{"formula": "cubic BaZrO3 (110)/tetragonal Cu2ZnGeS4 (110) heterostructure", "xc": "ML-r2SCAN+rVV10 with HSE06 band edges", "E_c(BaZrO3) - E_c(Cu2ZnGeS4) [eV]": 0.87}
{"formula": "rhombohedral LaCuO2 (01-12)/orthorhombic BaSi2O5 (100) heterostructure", "xc": "ML-r2SCAN+rVV10 with HSE06 band edges", "E_c(LaCuO2) - E_c(BaSi2O5) [eV]": -0.57}
{"formula": "I4122 CdAs2(100) on P-3m1 SrMg2As2(10-11)", "xc": "ML-r2SCAN+rVV10 with HSE06 band edges", "E_c(CdAs2) - E_c(SrMg2As2) [eV]": -0.90}
{"formula": "cubic BAs (110)/hexagonal Mg3BN3 (10-10) heterostructure", "xc": "ML-r2SCAN+rVV10 with HSE06 band edges", "E_c(BAs) - E_c(Mg3BN3) [eV]": 0.13}
{"formula": "cubic MgAl2O4 (111)/trigonal CaMg2Sb2 (0001) heterostructure", "xc": "ML-r2SCAN+rVV10 with HSE06 band edges", "E_c(MgAl2O4) - E_c(CaMg2Sb2) [eV]": 1.73}
{"formula": "cubic CeO2 (111)/cubic SrO (100) heterostructure", "xc": "ML-r2SCAN+rVV10 with HSE06 band edges", "E_c(CeO2) - E_c(SrO) [eV]": -2.66}
{"formula": "monoclinic InTaO4 (11-1)/trigonal La2O3 (0001) heterostructure", "xc": "ML-r2SCAN+rVV10 with HSE06 band edges", "E_c(InTaO4) - E_c(La2O3) [eV]": -0.70}
{"formula": "rhombohedral Ba2PCl (0001)/orthorhombic SrCaSi (001) heterostructure", "xc": "ML-r2SCAN+rVV10 with HSE06 band edges", "E_c(Ba2PCl) - E_c(SrCaSi) [eV]": -0.06}
{"formula": "monoclinic HfO2 (10-1)/monoclinic VS4 (11-1) heterostructure", "xc": "ML-r2SCAN+rVV10 with HSE06 band edges", "E_c(HfO2) - E_c(VS4) [eV]": 1.88}
{"formula": "rhombohedral InSe (0001)/orthorhombic AlGaN2 (100) [wurtzite (11-20)] heterostructure", "xc": "ML-r2SCAN+rVV10 with HSE06 band edges", "E_c(InSe) - E_c(AlGaN2) [eV]": -2.48}
{"formula": "GaSe (0001) [P-6m2]/tetragonal Cu2ZnSiTe4 (110) heterostructure", "xc": "ML-r2SCAN+rVV10 with HSE06 band edges", "E_c(GaSe) - E_c(Cu2ZnSiTe4) [eV]": 0.33}
{"formula": "tetragonal InGaSb2 (100) [zincblende (110)]/cubic LaAlO3 (100) heterostructure, fit 2", "xc": "ML-r2SCAN+rVV10 with HSE06 band edges", "E_c(InGaSb2) - E_c(LaAlO3) [eV]": -1.23}
{"formula": "cubic LiZnP (110)/rhombohedral ZnPdF6 (0001) heterostructure", "xc": "ML-r2SCAN+rVV10 with HSE06 band edges", "E_c(LiZnP) - E_c(ZnPdF6) [eV]": 1.05}
{"formula": "trigonal MgI2 (0001)/triclinic HfZrO4 (110) [baddeleyite (110)] heterostructure", "xc": "ML-r2SCAN+rVV10 with HSE06 band edges", "E_c(MgI2) - E_c(HfZrO4) [eV]": -1.39}
{"formula": "Pmn21 Cu2ZnSiS4(010) on Pna21 MgSiN2(100)", "xc": "ML-r2SCAN+rVV10 with HSE06 band edges", "E_c(Cu2ZnSiS4) - E_c(MgSiN2) [eV]": -1.84}
{"formula": "cubic K2PdCl6 (110)/tetragonal CuAlS2 (101) heterostructure", "xc": "ML-r2SCAN+rVV10 with HSE06 band edges", "E_c(K2PdCl6) - E_c(CuAlS2) [eV]": -2.20}
{"formula": "P-1 Ca2V2O7(101) on Pnma BaCl2(001)", "xc": "ML-r2SCAN+rVV10 with HSE06 band edges", "E_c(Ca2V2O7) - E_c(BaCl2) [eV]": -2.11}
{"formula": "rhombohedral RbTmO2 (10-14)/orthorhombic ZnSiN2 (010) heterostructure", "xc": "ML-r2SCAN+rVV10 with HSE06 band edges", "remark": "4f levels left out", "E_c(RbTmO2) - E_c(ZnSiN2) [eV]": -0.61}
{"formula": "P63/mmc BN(0001) on Pnma BaH2(001)", "xc": "ML-r2SCAN+rVV10 with HSE06 band edges", "E_c(BN) - E_c(BaH2) [eV]": -0.40}
{"formula": "tetragonal PrSF (001)/orthorhombic SrH2 (001) heterostructure", "xc": "ML-r2SCAN+rVV10 with HSE06 band edges", "remark": "4f levels left out", "E_c(PrSF) - E_c(SrH2) [eV]": -2.62}
{"formula": "tetragonal Rb2HgO2 (001)/orthorhombic CsPbBr3 (010) heterostructure", "xc": "ML-r2SCAN+rVV10 with HSE06 band edges", "E_c(Rb2HgO2) - E_c(CsPbBr3) [eV]": 0.93}
{"formula": "P-4m2 HgCdTe2(100) [zincblende (110)] on P42/nmc Zn3P2(101)", "xc": "ML-r2SCAN+rVV10 with HSE06 band edges", "E_c(HgCdTe2) - E_c(Zn3P2) [eV]": -1.07}
{"formula": "cubic CsF (110)/cubic KI (100) heterostructure", "xc": "ML-r2SCAN+rVV10 with HSE06 band edges", "E_c(CsF) - E_c(KI) [eV]": 0.60}
{"formula": "monoclinic LuTaO4 (010)/orthorhombic MgNb2O6 (100) heterostructure", "xc": "ML-r2SCAN+rVV10 with HSE06 band edges", "E_c(LuTaO4) - E_c(MgNb2O6) [eV]": -0.50}
{"formula": "cubic MgIn2S4 (100)/hexagonal MoSe2 (0001) heterostructure", "xc": "ML-r2SCAN+rVV10 with HSE06 band edges", "E_c(MgIn2S4) - E_c(MoSe2) [eV]": -0.57}
{"formula": "rhombohedral Th3N4 (0001)/cubic GaAs (110) heterostructure", "xc": "ML-r2SCAN+rVV10 with HSE06 band edges", "E_c(Th3N4) - E_c(GaAs) [eV]": 0.25}
{"formula": "orthorhombic BaGeO3 (001)/orthorhombic Bi2Al4O9 (100) heterostructure, fit 2", "xc": "ML-r2SCAN+rVV10 with HSE06 band edges", "E_c(BaGeO3) - E_c(Bi2Al4O9) [eV]": 0.37}
{"formula": "orthorhombic AgCuS (010)/tetragonal AgInTe2 (001) heterostructure", "xc": "ML-r2SCAN+rVV10 with HSE06 band edges", "E_c(AgCuS) - E_c(AgInTe2) [eV]": 0.28}
{"formula": "P-4m2 InGaP2(100) [zincblende (110)] on Fd-3m Si(110)", "xc": "ML-r2SCAN+rVV10 with HSE06 band edges", "E_c(InGaP2) - E_c(Si) [eV]": 0.35}
{"formula": "Fm-3m MnS(100) on Fm-3m RbCl(100)", "xc": "ML-r2SCAN+rVV10 with HSE06 band edges", "E_c(MnS) - E_c(RbCl) [eV]": -0.40}
{"formula": "Pmn21 Cu2ZnSiS4(110) on R3m MoS2(0001)", "xc": "ML-r2SCAN+rVV10 with HSE06 band edges", "E_c(Cu2ZnSiS4) - E_c(MoS2) [eV]": 1.57}
{"formula": "tetragonal Zr3GeO8 (001)/orthorhombic Sr3Sn2O7 (100) heterostructure", "xc": "ML-r2SCAN+rVV10 with HSE06 band edges", "E_c(Zr3GeO8) - E_c(Sr3Sn2O7) [eV]": 1.08}